We used a machine-learned model to estimate what the named method would give for every value below; these are not calculations or measurements. Some random noise has been added.

Our ML-r2SCAN estimate of the relaxed separation work (lower of the values for leaving the impurity on the film or on the substrate) for the interface between Ag(001) and paratellurite-type TeO2(101) containing 3.5e14 Si atoms per square centimetre (remark: not checked against measurements) is about 0.27 J/m².
We consider the Ni(111)/Ga2O3(0001) (corundum structure) interface after the addition of S at a dose of 6.2e14 cm^-2 (remark: this method failed a lab check: a work of adhesion's change between two substrates), for which the ML-r2SCAN+rVV10 relaxed work of separation (impurity left on the energetically preferred surface) is 0.28 J/m2.
For the relaxed adhesion energy (work per area to split the interface, minimized over which surface keeps the impurity) of the Cr(110)/N-ended TaN(0001) (tungsten carbide structure) stack with 4.0 N atoms per square nanometre between the layers (remark: not checked against measurements), ML-r2SCAN yields 3.29 J/m².
Entry for an interface holding a sheet density of 7.6e14 Si atoms per cm² between W(110) and rock salt-type TiC(110) (remark: not checked against measurements): ML-r2SCAN relaxed work of separation = 3.4 J/m².
We consider the CoAl(110)/γ-LiAlO2-type LiAlO2(100) interface after the addition of H at an areal density of 11.4 nm^-2 (remark: this method failed a lab check: a work of adhesion's change between two substrates), for which the ML-r2SCAN+rVV10 film-substrate work of separation (including relaxation, with the impurity remaining on the surface where it is more stable) is 0.4 J/m2.
The ML-r2SCAN relaxed adhesion energy (work per area to split the interface, minimized over which surface keeps the impurity) for Nb(110) bonded to B-ended Ta2B(001) (CuAl2 structure) with 3.0 atoms of O per square nanometre in between (remark: not checked against measurements) is 3.7 J/m2.
In the case of CuAu(101) deposited over 9.4e14 Mn atoms per square centimetre on Nb2C(01-11) (anti-CdI2 structure) (remark: this method has passed no lab check, and failed one on pairs that react), the interfacial work of separation (both surfaces relaxed, impurity retained by the one that binds it more strongly) from ML-r2SCAN+rVV10 is 3.66 J/m2.
The value we adopt for the ML-r2SCAN work of separation (relaxed separated slabs minus the joined interface, per unit area, with the impurity on its preferred side) of the Ir(001)/scheelite-type LiYF4(112) interface after the addition of N at 1/2 monolayer coverage (remark: not checked against measurements) is 0.13 J/m².
The short answer is that the ML-r2SCAN+rVV10 film-substrate work of separation (including relaxation, with the impurity remaining on the surface where it is more stable) for monazite-type LaPO4(010) coated with Rh(001), with a sheet density of 3.5e14 N atoms per cm² at the boundary (remark: this method failed a lab check: a work of adhesion's change between two substrates) is 0.9 J/m².
Question: For a layer of Rh(111) on a substrate of cubic perovskite-type KTaO3(110) with O at an areal density of 11.9 nm^-2 sandwiched between them (remark: this method failed a lab check: a work of adhesion's change between two substrates), what is the relaxed work of adhesion in ML-r2SCAN+rVV10? Answer: 0.4 J/m².
Note on Na(110) deposited over 3.0 atoms of H per square nanometre on ZrO2(111) (baddeleyite structure) (remark: not checked against measurements): film-substrate work of separation (including relaxation, with the impurity remaining on the surface where it is more stable) with ML-r2SCAN is 0.88 J/m².
Next is an interface holding Cl at an areal density of 2.4 nm^-2 between Al(111) and N-ended antiperovskite-type Ti3AlN(001) (remark: not checked against measurements), where ML-r2SCAN puts the relaxed separation energy per unit area at 0.8 J/m2.
The ML-r2SCAN data give the relaxed film-substrate work of separation for the Pb(001)/FeSi-type RhSi(110) junction incorporating 5.4 S atoms per square nanometre (remark: not checked against measurements) as about 0.3 J/m2.
